Estimates from a network trained on simulations for possibly hypothetical materials

With ML-r²SCAN, we obtain for Cr₅Sb₄ (chromium antimonide) (space group I4/m) a σ_abs/V for a small spherical nanoparticle in water at λ = 700–1350 nm of 6.22 μm²/μm³.